Predictions of a model fitted to DFT (not simulated directly)

ML-DFT-r2SCAN run on ZnSiF6 (space group P-1) finished: Poisson ratio = 0.142